Compound & Space group & Case & Theory & Remark & Charge-state transition level (0/-1) referenced to the VBM [eV] \\
\hline
Ta2Ni3S8 & Pbam & Ni vacancy & ML-HSE & further charges may be stable & 0.64 \\
calcium lanthanum iron arsenide (Ca3LaFeAs7) & #198 & V_Ca defect & ML-r2SCAN with HSE06 band edges & further charges may be stable & 0.20 \\